# Values estimated by a neural network

formula	symmetry	functional	remark	result
largely disordered CrHf/a-SiO<sub>2</sub> gate stack	-	ML-r2SCAN	a learned potential made the glass	ideal work of separation with unrelaxed surfaces 3.40 J m⁻²
cubic PbSiS3	Pm-3m	ML-r²SCANh	-	enthalpy of formation -0.48 eV per atom